a-Sc0.6Zr0.4O1.46N0.16 on top of Ge by ML-r2SCAN with hybrid band edges (remark: a learned potential made the glass; this method failed a lab check) → conduction band offset (Sc0.6Zr0.4O1.46N0.16 relative to Ge) 2.2 eV